A fitted model's guesses for real and hypothetical materials (not simulated directly):

- β-Al1.25In0.5Ga0.25O3/β-Al1.25Ga0.75O3 heterojunction, coherently strained to (−201)-oriented β-Al0.75Ga1.25O3: an ML model of a dielectric-dependent hybrid+SOC (remark: this method failed a lab check) valence band offset of the first layer with respect to the second layer 0.50 eV
- PbSnO3/NaSbO3 heterojunction, coherently strained to (001)-oriented SrTiO3: an ML model of a dielectric-dependent hybrid+SOC (remark: this method failed a lab check) valence band offset of the first layer with respect to the second layer 1.38 eV
- β-Al0.25Ga1.75O3/β-Ga2O3 heterojunction, coherently strained to (−201)-oriented β-Ga2O3: an ML model of a dielectric-dependent hybrid+SOC (remark: this method failed a lab check) valence band offset of the first layer with respect to the second layer -0.02 eV
- PbTiO3/BaSnO3 heterojunction, coherently strained to (001)-oriented SrTiO3: an ML model of a dielectric-dependent hybrid+SOC (remark: this method failed a lab check) valence band offset of the first layer with respect to the second layer 1.78 eV
- β-Ga2O3/β-Al1.5Ga0.5O3 heterojunction, coherently strained to (001)-oriented β-Ga2O3: an ML model of a dielectric-dependent hybrid+SOC (remark: this method failed a lab check) valence band offset of the first layer with respect to the second layer 0.28 eV
- LaAl0.75Y0.25O3/Sr0.5Ca0.5Sn0.5Ti0.5O3 heterojunction, coherently strained to (001)-oriented KTaO3: an ML model of a dielectric-dependent hybrid+SOC (remark: this method failed a lab check) valence band offset of the first layer with respect to the second layer 0.34 eV
- PbHf0.25Ti0.75O3/La0.5Y0.5Al0.25Sc0.75O3 heterojunction, coherently strained to (001)-oriented NaTa0.75Nb0.25O3: an ML model of a dielectric-dependent hybrid+SOC (remark: this method failed a lab check) valence band offset of the first layer with respect to the second layer 1.12 eV
- β-In0.25Ga1.75O3/β-Al0.25In0.5Ga1.25O3 heterojunction, coherently strained to (001)-oriented β-Ga2O3: an ML model of a dielectric-dependent hybrid+SOC (remark: this method failed a lab check) valence band offset of the first layer with respect to the second layer -0.18 eV
- AgNbO3/K0.5Na0.5TaO3 heterojunction, coherently strained to (001)-oriented KTa0.25Sb0.75O3: an ML model of a dielectric-dependent hybrid+SOC (remark: this method failed a lab check) valence band offset of the first layer with respect to the second layer 0.89 eV
- PbTiO3/Y0.5Bi0.5ScO3 heterojunction, coherently strained to (001)-oriented SrTiO3: an ML model of a dielectric-dependent hybrid+SOC (remark: this method failed a lab check) valence band offset of the first layer with respect to the second layer 0.10 eV
- PbTiO3/Ba0.5Pb0.5Zr0.75Ge0.25O3 heterojunction, coherently strained to (001)-oriented GdScO3: an ML model of a dielectric-dependent hybrid+SOC (remark: this method failed a lab check) valence band offset of the first layer with respect to the second layer 0.49 eV
- KNbO3/PbZrO3 heterojunction, coherently strained to (001)-oriented AgNbO3: an ML model of a dielectric-dependent hybrid+SOC (remark: this method failed a lab check) valence band offset of the first layer with respect to the second layer -0.90 eV
- CaZrO3/LaYO3 heterojunction, coherently strained to (001)-oriented KNbO3: an ML model of a dielectric-dependent hybrid+SOC (remark: this method failed a lab check) valence band offset of the first layer with respect to the second layer -0.50 eV
- β-Al0.5In0.25Ga1.25O3/β-AlIn0.5Ga0.5O3 heterojunction, coherently strained to (001)-oriented β-Al0.25Ga1.75O3: an ML model of a dielectric-dependent hybrid+SOC (remark: this method failed a lab check) valence band offset of the first layer with respect to the second layer 0.01 eV
- K0.5Na0.5NbO3/K0.5Na0.5SbO3 heterojunction, coherently strained to (001)-oriented Ba0.5Sr0.5TiO3: an ML model of a dielectric-dependent hybrid+SOC (remark: this method failed a lab check) valence band offset of the first layer with respect to the second layer 0.52 eV
- β-Al0.5In0.25Ga1.25O3/β-Al1.5In0.25Ga0.25O3 heterojunction, coherently strained to (−201)-oriented β-Al0.5In0.25Ga1.25O3: an ML model of a dielectric-dependent hybrid+SOC (remark: this method failed a lab check) valence band offset of the first layer with respect to the second layer 0.36 eV
- PbSn0.5Ti0.5O3/YScO3 heterojunction, coherently strained to (001)-oriented PrScO3: an ML model of a dielectric-dependent hybrid+SOC (remark: this method failed a lab check) valence band offset of the first layer with respect to the second layer 0.74 eV
- β-Al1.25In0.25Ga0.5O3/β-AlIn0.25Ga0.75O3 heterojunction, coherently strained to (010)-oriented β-Al1.5In0.25Ga0.25O3: an ML model of a dielectric-dependent hybrid+SOC (remark: this method failed a lab check) valence band offset of the first layer with respect to the second layer -0.07 eV
- β-Al0.25In0.25Ga1.5O3/β-Al0.75Ga1.25O3 heterojunction, coherently strained to (010)-oriented β-AlGaO3: an ML model of a dielectric-dependent hybrid+SOC (remark: this method failed a lab check) valence band offset of the first layer with respect to the second layer 0.05 eV
- SrHf0.5Sn0.5O3/BaSn0.25Ti0.75O3 heterojunction, coherently strained to (001)-oriented K0.5Ag0.5NbO3: an ML model of a dielectric-dependent hybrid+SOC (remark: this method failed a lab check) valence band offset of the first layer with respect to the second layer -0.67 eV
- PbTiO3/CaTiO3 heterojunction, coherently strained to (001)-oriented AgNbO3: an ML model of a dielectric-dependent hybrid+SOC (remark: this method failed a lab check) valence band offset of the first layer with respect to the second layer 1.10 eV
- NaNbO3/LaIn0.5Ga0.5O3 on KTa0.25Nb0.75O3(001): an ML model of a dielectric-dependent hybrid+SOC (remark: this method failed a lab check) valence band offset of the first layer with respect to the second layer 0.11 eV
- K0.5Na0.5NbO3/SrSnO3 heterojunction, coherently strained to (001)-oriented BaSnO3: an ML model of a dielectric-dependent hybrid+SOC (remark: this method failed a lab check) valence band offset of the first layer with respect to the second layer 0.80 eV
- β-Al1.25In0.25Ga0.5O3/β-In0.25Ga1.75O3 on β-Al1.25In0.5Ga0.25O3(001): an ML model of a dielectric-dependent hybrid+SOC (remark: this method failed a lab check) valence band offset of the first layer with respect to the second layer -0.21 eV